Rough figures, taken from calculations and perturbed at random

With approximate HSE06, we obtain for the O_C substitutional defect directly beside the Mg-on-C substitution in C in Fd-3m a binding energy (positive if they attract) (between neutral defects) of 5.7 eV. With approximate r2SCAN, we obtain for diffusing Pt interstitials [0] in θ-Al2O3 a long-range migration barrier (along [0 1 0]) of 0.96 eV. With approximate HSE06, we obtain for a complex of Li in place of one Al atom and a H atom at an interstitial site in wurtzite AlN a (+1/0) level measured from the valence band maximum of 0.59 eV. Calculations on the C-on-As substitution and an empty B lattice site on neighbouring sites in cubic BAs in F-43m with approximate HSE06 yield a ε(-2/-3) above the valence band maximum of 1.22 eV. Calculations on a single B atom replacing Si as a nearest neighbour of one Cl atom in place of a host C atom in 4H-SiC with approximate HSE06 yield a pair binding energy (B_Si(-1) + Cl_C(+1) → B_Si–Cl_C(0)) of 2.04 eV. With approximate HSE06, we obtain for the C-on-N substitution directly beside Ge on the Si sublattice in β-Si3N4 a pair binding energy (C_N(0) + Ge_Si(0) → C_N–Ge_Si(0)) of 0.08 eV. Calculations on Ge on Y's site in cubic Y2O3 in Ia-3 with approximate HSE06 (remark: some electrons of Ge_Y(-2) may be the host's own; some electrons of Ge_Y(-3) may be the host's own) yield a E(-2/-3) − E_VBM of 5.1 eV. Calculations on the N_O substitutional defect next to an interstitial H atom in bixbyite In2O3 in Ia-3 with approximate HSE06 yield a transition level for +3/0 relative to the VBM of 1.02 eV.